# Predictions of a model fitted to DFT for possibly hypothetical materials (not calculations)

- SrAlON (No. 2): ML-r2SCAN static k value 12.9
- K2Rb3Na2Ag3O5 (I4/mmm): ML-r2SCAN static k value 7.7
- RhGaSe3 (R-3c): ML-PBE0 static k value 12.7
- Co3MnS4 (No. 215): ML-r²SCAN+U and HSE06 static k value 7.9
- K5Mn3VF14 (P-4): ML-r²SCAN+U and HSE06 static k value 9.7
- HfPoO4 (P-1): ML-r²SCANh static k value 37.8
- Rb3V3Co2Pb3F25 (No. 63): ML-r²SCAN+U and HSE06 static k value 11.4
- InScO3 (No. 62): ML-HSE06 static k value 28.4
- K2NaAlP2 (Ibam): ML-r²SCAN and r²SCAN+rVV10 static k value 9.6
- Mg2HgF6 (No. 162): ML-r²SCAN+U and HSE06 static k value 6.6
- Ti7O11N2 (No. 1): ML-r2SCAN static k value 41.8
- Sc2SrO4 (C2/m): ML-r²SCAN and HSE06 static k value 16.5
- Ba2Ca2Sb2S (I4/mmm): ML-r²SCAN and r²SCAN+rVV10 static k value 22.1
- BeLa2Zr4O12 (No. 38): ML-HSE06 static k value 26.1
- Ca3HgGe4O12 (No. 94): ML-r²SCANh static k value 11.6
- Rb2NaVO4 (Cmc21): ML-r2SCAN static k value 6.9
- TeSeO6 (No. 148): ML-r2SCAN static k value 18.3
- AsOF3 (No. 2): ML-r²SCAN and r²SCAN+rVV10 static k value 4.37
- Bi2Mo3O12 (Pbcn): ML-r²SCANh static k value 16.4
- LiThAgAs2 (No. 164): ML-HSEsol static k value 23.4
- Rb2Pb3(CO3)3F2 (No. 194): ML-r²SCAN and r²SCAN+rVV10 static k value 25.2
- Ca6HfO8 (No. 225): ML-r2SCAN static k value 12.4
- Lu2Ti2O7 (No. 12): ML-r2SCAN static k value 13.7
- Bi2ZnZrS6 (R3): ML-r2SCAN static k value 44.1
- HfZr2Ni4Sb4 (No. 8): ML-r²SCAN and r²SCAN+rVV10 static k value 22.5
- Al4BiSb3 (No. 121): ML-r2SCAN static k value 12.7
- Ba3TiCo2RuO12 (No. 15): ML-HSE06 static k value 33.7
- Sr3B2P4 (No. 15): ML-r2SCAN static k value 13.3
- AlTiSiO5 (No. 62): ML-r²SCAN+U and HSE06 static k value 8.1
- Sr3GeSi2O9 (C2/c): ML-HSE06 static k value 9.0
- inverse perovskite Sr3GeO (No. 62): ML-r2SCAN static k value 27.0
- Mg4Al6Cd2HgS16 (No. 2): ML-r²SCAN and r²SCAN+rVV10 static k value 8.0